formula & space group & functional & result \\
\hline
La2Ni3 on InAlP2(001) & - & ML-r2SCAN & interface energy -2.0 J/m² \\
CrGa(001) & P4/nmm, tetragonal & ML-r2SCAN & adsorption energy of NH3 by r2SCAN -0.6 eV \\